Machine-learning estimates, not calculations

Re (0001)/Nb4O5 (100) stack by ML-r2SCAN+rVV10 → work of interfacial separation 3.73 J m⁻²
P42/mnm MoO2(001) on Fm-3m Co(100) by ML-r2SCAN+rVV10 → work of interfacial separation 2.51 J m⁻²
Ce (111)–NbN (001) interface by ML-r2SCAN+rVV10 (remark: this method has passed no lab check, and failed one on pairs that react) → work of separation (WoS) 2.56 J m⁻²
CoSi2 (110)/Nb3S4 (10-10) stack by ML-r2SCAN+rVV10 → work of interfacial separation 1.89 J m⁻²
Ti4O5 (100)/Mo (100) stack by ML-r2SCAN+rVV10 → work of interfacial separation 3.38 J m⁻²
BaNb7O9 (001)/HoRh (100) stack by ML-r2SCAN+rVV10 → work of interfacial separation 2.3 J m⁻²
ZrPtGe (101)/Ag3Sn (100) stack by ML-r2SCAN+rVV10 → work of interfacial separation 2.11 J m⁻²
HfRu (100)/Mo (111) stack by ML-r2SCAN+rVV10 → work of interfacial separation 5.11 J m⁻²
CsGeI3 (11-20)/Ba3SiO5 (112) stack by ML-r2SCAN+rVV10 → work of interfacial separation 0.3 J m⁻²
Pb (110)/YB6 (110) stack by ML-r2SCAN+rVV10 → work of interfacial separation 1.31 J m⁻²
AgMg (110)–corundum-type Al2O3 (11−20) interface by ML-r2SCAN+rVV10 (remark: this method failed a lab check: a work of adhesion's change between two substrates) → work of separation (WoS) 1.08 J m⁻²
Imm2 Cu2SnTe3(010) on Fm-3m Au(110) by ML-r2SCAN+rVV10 → work of interfacial separation 1.08 J m⁻²
Fd-3m TiW(110) [bcc (110)] on Pmmn Ag3Sn(001) by ML-r2SCAN+rVV10 → work of interfacial separation 2.94 J m⁻²
Cr5B3 (001)/NaMgF3 (101) stack by ML-r2SCAN+rVV10 (remark: this method failed a lab check: work of separation) → work of interfacial separation 1.71 J m⁻²
LaMg2 (111)/rhombohedral GeTe (11-20) stack by ML-r2SCAN+rVV10 (remark: this method failed a lab check: work of separation) → work of interfacial separation 2.05 J m⁻²
SrHg (100)/AgLaOS (001) stack by ML-r2SCAN+rVV10 (remark: this method failed a lab check: work of separation) → work of interfacial separation 2.34 J m⁻²
SrTiN2 (001)/YPtSb (110) stack by ML-r2SCAN+rVV10 → work of interfacial separation 0.87 J m⁻²
Tl (10-11)/CuMnAs (100) stack by ML-r2SCAN+rVV10 → work of interfacial separation 1.23 J m⁻²
HfSi2 (021)/V3B2 (100) stack by ML-r2SCAN+rVV10 → work of interfacial separation 4.17 J m⁻²
Cu15Si4 (100)/LaTe (100) stack by ML-r2SCAN+rVV10 → work of interfacial separation 1.72 J m⁻²
FeAl6 (100)/YNiSb (110) stack by ML-r2SCAN+rVV10 (remark: this method failed a lab check: work of separation) → work of interfacial separation 2.25 J m⁻²
CoPt (101)/Li (100) stack by ML-r2SCAN+rVV10 → work of interfacial separation 2.63 J m⁻²
Cu(001) on Ta-ended Ta2N(0001) (ε-Fe2N structure) by ML-r2SCAN+rVV10 (remark: this method has passed no lab check, and failed one on pairs that react) → work of separation (WoS) 4.45 J m⁻²
ZrMo2O8 (001)/LaN (100) stack by ML-r2SCAN+rVV10 → work of interfacial separation 1.07 J m⁻²